Approximate values: calculated results with some random noise added.

As for an O–N defect pair ($\mathrm{O_{N}}$–$\mathrm{N_{i}}$) in wurtzite aluminum nitride (P6$_3$mc) (remark: O_N–N_i(-2) has rearranged away from the named sites), the (0/2-) transition level above the valence band with approximate HSE06 comes out at 3.95 eV.
This section concerns N on O's site next to a vacancy of O in monoclinic HfO2 (P21/c), whose (3+/+) transition level above the valence band in approximate HSE06 is about 1.35 eV.
Property: binding energy of the complex for ($\mathrm{C_{Si}}$–$\mathrm{Ge_{Si}}$)$^{2-}$ formed from $\mathrm{C_{Si}}^{2-}$ + $\mathrm{Ge_{Si}}^{0}$ (> 0 is attractive); system: a C–Ge defect pair ($\mathrm{C_{Si}}$–$\mathrm{Ge_{Si}}$) in beta-silicon nitride; approximate r2SCAN value: about 0.0 eV.
Within approximate HSE06, the (0/-) acceptor level above the valence band for B on Ga's site next to Ca on Ga's site in wurtzite GaN (P63mc) comes to about 1.07 eV.
Next is monolayer α-In2Se3 (tetrahedral In down) on CuZn(110) (remark: this method failed a lab check: a barrier's change between two contacts, against spectra), where approximate r2SCAN+rVV10 with HSE06 band edges puts the electron injection barrier at 0.30 eV.
The entry for Zr on Ga's site next to interstitial H in beta-Ga2O3 (C2/m) records the approximate HSE06 binding energy of the complex for neutral defects (> 0 is attractive) as about 0.84 eV.
The short answer is that the approximate HSE06 binding energy of the complex for neutral defects (> 0 is attractive) for an Al–C defect pair ($\mathrm{Al_{In}}$–$\mathrm{C_{O}}$) in bixbyite indium oxide (Ia-3) is about 1.64 eV.
In the approximate r2SCAN+rVV10 with HSE06 band edges description of a vertical PbI$_2$/MoTe$_2$ heterostructure of monolayers, the conduction band offset (PbI$_2$ relative to MoTe$_2$) is about -0.44 eV.
Method: approximate HSE06; property: E$_m$ in the (0 0 1) plane; structure: Ge migration by the interstitial mechanism in BeO (P63mc, wurtzite, charge 0); value: about 0.67 eV.
